## TeO₂–La₂O₃ glass (88.3 mol% TeO₂, 11.7 mol% La₂O₃)
an ML model of a learned potential results
density: 4.94 g/cm3